Estimated by a model fitted to DFT

We ran ML-estimated r2SCAN+rVV10 on FeNi3(111) on a SrO2(001) substrate (remark: this method failed a lab check: work of separation) and found that its W_sep is 3.61 J/m².
When Pnma Ca2Sn(001) on Imm2 SrSi6N8(010) is calculated with ML-estimated r2SCAN+rVV10, the W_sep is 1.7 J/m².
When Fd-3m YIr2(111) on Pm-3m MgAu(111) is calculated with ML-estimated r2SCAN+rVV10, the W_sep is 3.06 J/m².
We ran ML-estimated r2SCAN+rVV10 on Ge2As2Te5(0001) on an AgYTe2(101) substrate and found that its W_sep is 0.32 J/m².
When Pm-3m YbPd(111) on I4/mmm NbPd3(112) is calculated with ML-estimated r2SCAN+rVV10, the W_sep is 3.08 J/m².
When BaSiO3(001) on a cubic GaN(110) substrate is calculated with ML-estimated r2SCAN+rVV10, the W_sep is 1.32 J/m².
When SrSn(001) on a BaCu2S2(100) substrate is calculated with ML-estimated r2SCAN+rVV10 (remark: this method failed a lab check: work of separation), the W_sep is 1.45 J/m².
We ran ML-estimated r2SCAN+rVV10 on Ru(0001) on a Pd(100) substrate and found that its W_sep is 4.46 J/m².
When Hf2Ge(211) on a Cs2O(0001) substrate is calculated with ML-estimated r2SCAN+rVV10 (remark: this method failed a lab check: work of separation), the W_sep is 0.53 J/m².
We ran ML-estimated r2SCAN+rVV10 on Pnma Rb2ZnCl4(001) on Cmmm CdUO4(010) and found that its W_sep is 0.32 J/m².
When a film of Be(0001) on Mg-terminated KMgF3(001) is calculated with ML-estimated r2SCAN+rVV10 (remark: this method failed a lab check: a work of adhesion's change between two substrates), the W_sep is 0.37 J/m².
We ran ML-estimated r2SCAN+rVV10 on Al(100) on a Ta2Si(211) substrate and found that its W_sep is 3.34 J/m².
We ran ML-estimated r2SCAN+rVV10 on P63/mmc Hf(0001) on P63/mmc MoS2(0001) (remark: this method failed a lab check: work of separation) and found that its W_sep is 2.86 J/m².
When a film of Ti(0001) on Si-terminated RuSi(111) is calculated with ML-estimated r2SCAN+rVV10 (remark: this method has passed no lab check, and failed one on pairs that react), the W_sep is 4.32 J/m².
We ran ML-estimated r2SCAN+rVV10 on P63/mmc Mg(0001) on Pm-3m ZrRh3(111) and found that its W_sep is 2.91 J/m².
We ran ML-estimated r2SCAN+rVV10 on TaN(10-11) [P-6m2] on a ZrCl2(0001) substrate (remark: this method failed a lab check: work of separation) and found that its W_sep is 0.49 J/m².